compound	theory	remark	electron barrier height [eV]
Pm-3m Cu3Au(100) on P21/c La2SiO5(010)	ML-r2SCAN+rVV10 with HSE06 band edges	this method failed a lab check	2.44
Cu$_{15}$Si$_4$(110) (I$\bar{4}$3d) on a HfZrO$_4$(001) (P2$_1$) [ferroelectric hafnia (100)] substrate	ML-r2SCAN+rVV10 with HSE06 band edges	this method failed a lab check	1.32
P-3m1 Ta2C(01-11) on R-3 CaSnO3(01-12)	ML-r2SCAN+rVV10 with HSE06 band edges	this method failed a lab check	0.71
TiAl$_3$(112) (I4/mmm) on a ZrS$_2$(0001) (P$\bar{3}$m1) substrate	ML-r2SCAN+rVV10 with HSE06 band edges	this method failed a lab check	0.26
Cmcm HfGe2(010) on R-3c Ga2O3(0001)	ML-r2SCAN+rVV10 with HSE06 band edges	this method failed a lab check	0.55
FeNi$_3$(100) (Pm$\bar{3}$m) on a MgS(100) (Fm$\bar{3}$m) substrate	ML-r2SCAN+rVV10 with HSE06 band edges	this method failed a lab check	0.72
Fm-3m Al(111) on Pnma Ca2Si(100)	ML-r2SCAN+rVV10 with HSE06 band edges	this method failed a lab check	0.40
Ti(10$\bar{1}$1) (P6$_3$/mmc) on a SnO$_2$(100) (P4$_2$/mnm) substrate, fit 2	ML-r2SCAN+rVV10 with HSE06 band edges	this method failed a lab check	-0.62
TaO$_2$(100) (P4$_2$/mnm) on a ZnS(110) (F$\bar{4}$3m) substrate	ML-r2SCAN+rVV10 with HSE06 band edges	this method failed a lab check	1.02
Fm-3m Pt(100) on I41/amd SrCu2O2(100)	ML-r2SCAN+rVV10 with HSE06 band edges	this method failed a lab check	2.05
Th(100) (Fm$\bar{3}$m) on a WO$_3$(001) (P4/nmm) substrate	ML-r2SCAN+rVV10 with HSE06 band edges	this method failed a lab check	-1.03
Ru$_2$B$_3$(10$\bar{1}$2) (P6$_3$/mmc) on a NaAlF$_4$(010) (Cmcm) substrate	ML-r2SCAN+rVV10 with HSE06 band edges	this method failed a lab check	3.47
Mo$_3$Ge(100) (Pm$\bar{3}$n) on a LaVO$_4$(001) (P2$_1$/c) substrate	ML-r2SCAN+rVV10 with HSE06 band edges	this method failed a lab check	0.80
P-3m1 Sc2C(01-11) on Ama2 Sr2GeSe4(100)	ML-r2SCAN+rVV10 with HSE06 band edges	this method failed a lab check	0.32
Y$_3$Ge$_5$(010) (Fdd2) on a SrH$_2$(100) (Pnma) substrate	ML-r2SCAN+rVV10 with HSE06 band edges	this method failed a lab check	1.60
Al(100) (Fm$\bar{3}$m) on a CuScO$_2$(10$\bar{1}$0) (P6$_3$/mmc) substrate	ML-r2SCAN+rVV10 with HSE06 band edges	this method failed a lab check	1.35
P63/mcm Hf5Ge3(0001) on I4/mmm Sr2TiO4(001)	ML-r2SCAN+rVV10 with HSE06 band edges	this method failed a lab check	-0.05
Ag(111) (Fm$\bar{3}$m) on a GaP(110) (F$\bar{4}$3m) substrate	ML-r2SCAN+rVV10 with HSE06 band edges	this method failed a lab check	1.33
LiZn(100) (Fd$\bar{3}$m) on a CdS(10$\bar{1}$0) (P6$_3$mc) substrate	ML-r2SCAN+rVV10 with HSE06 band edges	this method failed a lab check	0.09
PtCoO$_2$(0001) (R$\bar{3}$m) on a SrY$_2$O$_4$(001) (Pnma) substrate	ML-r2SCAN+rVV10 with HSE06 band edges	this method failed a lab check	2.41
Ti(0001) (P6$_3$/mmc) on a Cu$_2$CdGeS$_4$(010) (Pmn2$_1$) substrate	ML-r2SCAN+rVV10 with HSE06 band edges	this method failed a lab check	0.77
Fm-3m LaSb(100) on Fm-3m BaF2(111)	ML-r2SCAN+rVV10 with HSE06 band edges	this method failed a lab check	2.33
Au(100) (Fm$\bar{3}$m) on a KTbS$_2$(10$\bar{1}$4) (R$\bar{3}$m) substrate	ML-r2SCAN+rVV10 with HSE06 band edges	this method failed a lab check; 4f levels left out	1.13
TiAl$_3$(001) (I4/mmm) on an AlN(10$\bar{1}$0) (P6$_3$mc) substrate	ML-r2SCAN+rVV10 with HSE06 band edges	this method failed a lab check	2.53